Tl2CuH4 [P4/mmm] by ML-r2SCAN and r2SCAN+rVV10 -> birefringence 0.093
SrP [P6̄2m] by ML-r2SCAN and r2SCAN+rVV10 -> birefringence 0.494
Ra₃(AsO₄)₂ [P3̄m1] by ML-r2SCAN, of the electrons alone, at long wavelengths -> birefringence 0.018
Ag₂BeSnSeS₃ [Cm] by ML-r2SCAN meta-GGA -> birefringence 0.098
Ag₂Ga₂TeSe₃ [C2] by ML-r2SCAN meta-GGA -> birefringence 0.050
Rb₂AgAs [Cmcm] by ML-HSE06 hybrid DFT -> birefringence 0.458
MnAl₇W₁₂O₄₈ [P1̄] by ML-HSE06 hybrid DFT -> birefringence 0.038
Fr2MoCl6 [I4/mmm] by ML-HSE06 hybrid DFT -> birefringence 0.022
SrGa4S7 [Pc] by ML-r2SCAN and r2SCAN+rVV10 -> birefringence 0.076
double perovskite Sr₂CrSbO₆ [C2/m] by ML-r2SCAN+U and HSE06 -> birefringence 0.016
CuBe₃AlO₅ [P3m1] by ML-r2SCAN meta-GGA -> birefringence 0.119
AgPuH₂Cl₈ [P1̄] by ML-HSE06 hybrid DFT -> birefringence 0.390
C₁₃H₁₁N₃O₂Os [P1̄] by ML-HSE06, of the electrons alone, at long wavelengths -> birefringence 0.318
Hg₂AsCl₂ [C2/m] by ML-HSE06 hybrid DFT -> birefringence 0.175
C7H12N2O2 [P-1] by ML-r2SCAN, of the electrons alone, at long wavelengths -> birefringence 0.167
BaLa₂S₄ [Pnma] by ML-r2SCAN meta-GGA -> birefringence 0.058